Learned estimates of DFT results for materials that may not exist (not calculations):

Formula	Symmetry	Theory	Bulk resistivity at room temperature [μΩ-cm]
Ga6LuS3	Im-3m	ML-DFT (r2SCAN)	60
Ti7N8	Fm-3m	ML-DFT (r2SCAN)	38.3